# Properties predicted by machine learning for possibly hypothetical materials (not calculations)

[ML-r2SCAN and r2SCAN+rVV10] K2Sn2S3 in C2/c: highest polar longitudinal frequency = 334 cm-1